Rough figures, taken from calculations and perturbed at random

| formula | space group | case | theory | remark | result |
|---|---|---|---|---|---|
| monoclinic hafnia | P21/c | complex of fluorine in an interstitial position and an yttrium atom occupying a hafnium lattice site (F_i–Y_Hf) | approximate HSE06 | the host may rearrange around Y_Hf–F_i(-1); Y_Hf–F_i can rearrange into a lower defect; the host may rearrange around F_i(0); F_i can rearrange into a lower defect | complex binding energy (energy released on pairing) for Y_Hf^-1 + F_i^0 → (Y_Hf–F_i)^-1 0.02 eV |
| alpha-quartz silica | - | complex of a hafnium atom occupying a silicon lattice site and an aluminum atom occupying a silicon lattice site (Hf_Si–Al_Si) | approximate HSE06 | - | complex binding energy (energy released on pairing) for Al_Si^-1 + Hf_Si^0 → (Al_Si–Hf_Si)^-1 -0.5 eV |